Estimated by a model fitted to DFT

Compound	Case	Functional	Remark	(+/0) level relative to the valence band maximum [eV]
theta-Al2O3	potassium-hydrogen pair (K_Al–H_i)	ML-estimated HSE06	shallow levels aren't counted	1.14
monoclinic HfO2	tantalum-tungsten pair (TaHf–WHf)	surrogate HSE06	shallow levels aren't counted	4.5